monoclinic ordered CeSbTe<sub>2.5</sub>Se<sub>0.5</sub>Au in Pm, #6 by ML-r2SCAN+rVV10 → G 23 GPa
a-GeTeSe (atomic ratio Ge:Te:Se = 55:39:6) by ML-r2SCAN with HSE06's shift (remark: a learned potential made the glass; this method failed a lab check) → predicted Tauc gap energy E<sub>T</sub> 0.3 eV
monoclinic barium scandium gallium oxide (Ba<sub>3</sub>ScGa<sub>2</sub>O<sub>8</sub>) in C2/m, #12 by ML-r²SCAN → direction-averaged phonon thermal conductivity of the isotopically pure crystal at 300 K from the Boltzmann transport equation with r2SCAN 2.1 W m⁻¹ K⁻¹
orthorhombic lutetium bismuth oxide (LuBiO<sub>3</sub>) in Pnma, #62, substitutional nitrogen impurity at the oxygen site, at the defect's most favorable μ limit by ML-r2SCAN with HSE06 band edges (remark: further charges may be stable) → ΔH<sub>f</sub> (E<sub>F</sub> = E<sub>VBM</sub> + E<sub>g</sub>/2) 2.8 eV
HoAc2O4I in P4/mmm by ML-r²SCAN → B<sub>0</sub> 68 GPa
fcc scandium, isolated Sn solute atom by ML-r²SCAN → impurity solution energy relative to its pure element -1.9 eV
rhombohedral Mg<sub>4</sub>CuSiGePt<sub>5</sub> in R-3m, #166 by ML-r²SCAN → free-carrier plasma frequency 4.8 eV
Ca1 Ga1 Hf1 Si2 in I-4m2, No. 119, interchange of one Hf atom and one Ga atom, charge: 0 by ML-r²SCAN → close anti-site pair energy 1.7 eV
hexagonal carbon (C) in P6<sub>3</sub>/mmc, #194, isolated Sb solute atom by ML-r2SCAN+rVV10 → impurity solution energy relative to its pure element 7.3 eV
Ba on GaP(110) by ML-r²SCAN → interfacial energy σ -1.5 J/m^2
tetragonal Ni<sub>5</sub>OB<sub>2</sub> in I4/mcm, #140, (1 0 1) surface plane by ML-r²SCAN → electron work function 4.9 eV
monoclinic cadmium magnesium oxide (Cd<sub>20</sub>MgO<sub>21</sub>) in C2/m, #12, (0 0 1) surface plane by ML-r²SCAN → E<sub>surf</sub> 0.9 J/m^2